{"formula": "HoWC2", "sg": "Pnma", "xc": "ML-r²SCAN", "phonon-limited resistivity at 300 K [μΩ cm]": 63}
{"formula": "SmAu2Si2", "sg": "I4/mmm", "xc": "ML-r²SCAN", "phonon-limited resistivity at 300 K [μΩ cm]": 16.2}
{"formula": "FeZr4Se8", "sg": "C2/m", "xc": "ML-r²SCAN", "phonon-limited resistivity at 300 K [μΩ cm]": 129}
{"formula": "BiAuIn2", "sg": "Cmcm", "xc": "ML-r²SCAN", "phonon-limited resistivity at 300 K [μΩ cm]": 31.5}
{"formula": "LuHf3Be4Ge3Al", "sg": "P-6m2", "xc": "ML-GGA-PBEsol", "phonon-limited resistivity at 300 K [μΩ cm]": 16.4}
{"formula": "PtMo3", "sg": "R-3m", "xc": "ML-PBEsol with spin–orbit coupling", "phonon-limited resistivity at 300 K [μΩ cm]": 24.1}
{"formula": "ordered RuGa0.75Al0.25", "sg": "Pmmm", "xc": "ML-r²SCAN", "phonon-limited resistivity at 300 K [μΩ cm]": 11.3}
{"formula": "MnIn3Ni2Pt6", "sg": "C2", "xc": "ML-r²SCAN", "phonon-limited resistivity at 300 K [μΩ cm]": 21.3}
{"formula": "HfZrTi6N3", "sg": "P3", "xc": "ML-r²SCAN", "phonon-limited resistivity at 300 K [μΩ cm]": 55}
{"formula": "Zr2ZnSb3", "sg": "P-4m2", "xc": "ML-r²SCAN", "phonon-limited resistivity at 300 K [μΩ cm]": 40.8}
{"formula": "HoTaB4", "sg": "Cmmm", "xc": "ML-r²SCAN", "phonon-limited resistivity at 300 K [μΩ cm]": 15.3}
{"formula": "FeRh", "sg": "Pm-3m", "xc": "ML-GGA-PBEsol", "phonon-limited resistivity at 300 K [μΩ cm]": 4.17}
{"formula": "Sr3Fe4Sn2Ge2", "sg": "Immm", "xc": "ML-GGA-PBEsol", "phonon-limited resistivity at 300 K [μΩ cm]": 132}
{"formula": "Sr4Sc3Si4Ag31", "sg": "Pmm2", "xc": "ML-r²SCAN", "phonon-limited resistivity at 300 K [μΩ cm]": 27.5}
{"formula": "Hf2Mg", "sg": "I4/mmm", "xc": "ML-r²SCAN", "phonon-limited resistivity at 300 K [μΩ cm]": 35.4}
{"formula": "Bi3NiO", "sg": "Pm-3m", "xc": "ML-GGA-PBEsol", "phonon-limited resistivity at 300 K [μΩ cm]": 49}
{"formula": "TaWC2", "sg": "Imm2", "xc": "ML-GGA-PBEsol", "phonon-limited resistivity at 300 K [μΩ cm]": 23.2}
{"formula": "Pt2MnSb", "sg": "I4/mmm", "xc": "ML-GGA-PBEsol", "phonon-limited resistivity at 300 K [μΩ cm]": 25.7}
{"formula": "Y2Al2NiGe", "sg": "P4/nmm", "xc": "ML-r²SCAN", "phonon-limited resistivity at 300 K [μΩ cm]": 38.3}
{"formula": "Ti3Ag", "sg": "Pm-3n", "xc": "ML-PBEsol with spin–orbit coupling", "phonon-limited resistivity at 300 K [μΩ cm]": 67}
{"formula": "La2ZnInCu4", "sg": "R32", "xc": "ML-PBEsol with spin–orbit coupling", "phonon-limited resistivity at 300 K [μΩ cm]": 61}
{"formula": "Ge2ZrZn", "sg": "Fm-3m", "xc": "ML-r²SCAN", "phonon-limited resistivity at 300 K [μΩ cm]": 23.4}
{"formula": "Y2Zr2PdC3", "sg": "I4/mcm", "xc": "ML-GGA-PBEsol", "phonon-limited resistivity at 300 K [μΩ cm]": 54}
{"formula": "Sc6Au5In", "sg": "Immm", "xc": "ML-r²SCAN", "phonon-limited resistivity at 300 K [μΩ cm]": 41.1}